Machine-learning estimates, not calculations

Be on Hf's site next to interstitial Li in monoclinic HfO2 (P21/c) was studied in ML-predicted DFT-HSE06, where its binding energy (positive if they attract) (Fermi level at mid-gap) equals 1.81 eV.

Within ML-DFT-HSE06, the complex formed by an indium-site vacancy and nickel at an interstitial site in bixbyite In₂O₃ is found to have a binding energy (positive if they attract) (Fermi level at mid-gap) of 2.09 eV.

B on Ge's site next to Be on Ge's site in zinc-blende SiGe (F-43m) (an ordered alloy) was studied in surrogate DFT-HSE06, where its binding energy (positive if they attract) (Fermi level at mid-gap) equals -0.7 eV.

Within ML-DFT-HSE06, the complex formed by lithium on the zirconium site and the oxygen self-interstitial in ordered Hf₀.₅Zr₀.₅O₂ (Pc, monoclinic) (an ordered alloy) is found to have a binding energy (positive if they attract) (Li_Zr(-3) + O_i(-2) → Li_Zr–O_i(-5)) of -0.2 eV.

Within surrogate DFT-HSE06, the complex formed by lithium on the tungsten site and selenium on the sulfur site in tungstenite (WS₂) (P6₃/mmc, hexagonal) is found to have a binding energy (positive if they attract) (Li_W(0) + Se_S(0) → Li_W–Se_S(0)) of 0.37 eV.

The complex formed by silicon on the zinc site and a tellurium-site vacancy in sphalerite ZnTe was studied in ML-estimated DFT-HSE06, where its binding energy (positive if they attract) (Fermi level at mid-gap) equals 0.58 eV.

The complex formed by silver on the zinc site and lanthanum on the zinc site in zinc-blende ZnS (F4̄3m, cubic) was studied in estimated DFT-HSE06, where its binding energy (positive if they attract) (between neutral defects) equals 3.21 eV.

The complex formed by boron on the indium site and silicon on the indium site in ZB InP was studied in ML-predicted DFT-HSE06, where its binding energy (positive if they attract) (B_In(0) + Si_In(+1) → B_In–Si_In(+1)) equals -0.09 eV.

Co on Ge's site next to Zn on Ge's site in diamond-cubic Ge (Fd-3m) was studied in ML-DFT-HSE06, where its binding energy (positive if they attract) (Fermi level at the valence band's top) equals 0.57 eV.

The complex formed by fluorine on the oxygen site and hafnium on the zinc site in InGaZnO₄ (P2/m, monoclinic) (an ordered alloy) was studied in ML-DFT-HSE06, where its binding energy (positive if they attract) (F_O(+1) + Hf_Zn(+2) → F_O–Hf_Zn(+3)) equals -0.69 eV.

The complex formed by oxygen on the nitrogen site and yttrium on the gallium site in hexagonal GaN was studied in surrogate DFT-HSE06, where its binding energy (positive if they attract) (between neutral defects) equals 0.45 eV.

Within ML-estimated DFT-HSE06, In on C's site next to interstitial C in C (Fd-3m) is found to have a binding energy (positive if they attract) (between neutral defects) of 3.33 eV.